Values estimated by a neural network for real and hypothetical materials.

At the ML-r2SCAN+SOC level, Al$_{2}$LiO$_{2}$N [#36] shows a spin-splitting parameter α of the valence band of 0.0560 eV Å.
At the ML-r2SCAN+SOC level, TiLaSbS$_{6}$ [#182] shows a spin-splitting parameter α of the valence band of 0.1147 eV Å.
According to ML-r2SCAN+SOC, Na$_{8}$Li$_{6}$H$_{27}$Pt$_{2}$Rh$_{3}$ [#75] has a spin-splitting parameter α of the valence band of 0.0970 eV Å.
At the ML-r2SCAN+SOC level, Y$_{2}$Li$_{3}$CsSe$_{5}$ [#63] shows a spin-splitting parameter α of the valence band of 0.0000 eV Å.
According to ML-r2SCAN+SOC, MgLi$_{2}$P$_{2}$C$_{6}$ [#15] has a spin-splitting parameter α of the valence band of 0.0000 eV Å.
According to ML-r2SCAN+SOC, C$_{14}$H$_{19}$N$_{2}$O$_{2}$ [#9] has a spin-splitting parameter α of the valence band of 0.0045 eV Å.
According to ML-r2SCAN+SOC, Tc$_{2}$MgO$_{8}$ [#148] has a spin-splitting parameter α of the valence band of 0.0000 eV Å.
At the ML-r2SCAN+SOC level, CsAgPS3 [C2/m] shows a spin-splitting parameter α of the valence band of 0.0000 eV Å.
According to ML-r2SCAN+SOC, C$_{14}$H$_{13}$NO$_{3}$Zn [#2] has a spin-splitting parameter α of the valence band of 0.0000 eV Å.
At the ML-r2SCAN+SOC level, LaTiN3 [P-1] shows a spin-splitting parameter α of the valence band of 0.0000 eV Å.
According to ML-r2SCAN+SOC, PdSe [#131] has a spin-splitting parameter α of the valence band of 0.0000 eV Å.
At the ML-r2SCAN+SOC level, O$_{2}$Si$_{2}$AsP$_{3}$ [#5] shows a spin-splitting parameter α of the valence band of 0.1100 eV Å.